Surrogate-model predictions

| Crystal | Functional | Remark | Work of separation [J/m²] |
|---|---|---|---|
| rhombohedral Ni3Se2 (10-11)/hexagonal PtSn (10-11) stack | ML-predicted r2SCAN+rVV10 | - | 1.6 |
| orthorhombic PtGe2 (101)/tetragonal MoSi2 (001) stack | ML-predicted r2SCAN+rVV10 | - | 2.5 |
| Re(0001) on PdCoO2(01−12) (delafossite structure) | ML-predicted r2SCAN+rVV10 | this method has passed no lab check, and failed one on pairs that react | 2.8 |
| rhombohedral CuCrO2 (1-102)/cubic AlSb (110) stack | ML-predicted r2SCAN+rVV10 | - | 1.2 |
| monoclinic Pd7Se2 (001)/cubic TlCl (100) stack | ML-predicted r2SCAN+rVV10 | this method failed a lab check: work of separation | 0.8 |
| Al(001) on LiCl(001) (rock salt structure) | ML-predicted r2SCAN+rVV10 | this method failed a lab check: a work of adhesion's change between two substrates | 0.2 |
| Pnma PdSi(101) on Fm-3m LaH2(110) | ML-predicted r2SCAN+rVV10 | - | 1.7 |
| cubic PbTiO3 (100)/rhombohedral Ba3V2O8 (01-12) stack | ML-predicted r2SCAN+rVV10 | - | 1.1 |
| cubic TmAu (110)/rhombohedral Ba2BiSbO6 (11-20) stack | ML-predicted r2SCAN+rVV10 | this method failed a lab check: work of separation | 2.5 |
| cubic YPt3 (110)/hexagonal InN (11-20) stack | ML-predicted r2SCAN+rVV10 | this method failed a lab check: work of separation | 2.5 |
| cubic TiRu (110)/orthorhombic Mo2C (101) stack | ML-predicted r2SCAN+rVV10 | - | 4.5 |
| I-4 Zr3Te(100) on I-4 ZnIn2Se4(001) | ML-predicted r2SCAN+rVV10 | this method failed a lab check: work of separation | 2.4 |
| Pm-3m HfRu(100) on P4/nmm PrOI(001) | ML-predicted r2SCAN+rVV10 | this method failed a lab check: work of separation | 0.7 |
| cubic YPt2 (111)/cubic InSb (111)A stack | ML-predicted r2SCAN+rVV10 | this method failed a lab check: work of separation | 2.2 |
| tetragonal Ti2N (110)/rhombohedral PdCoO2 (01-12) stack | ML-predicted r2SCAN+rVV10 | - | 4.2 |
| tetragonal CoGa3 (111)/cubic C (111) stack | ML-predicted r2SCAN+rVV10 | this method failed a lab check: work of separation | 3.7 |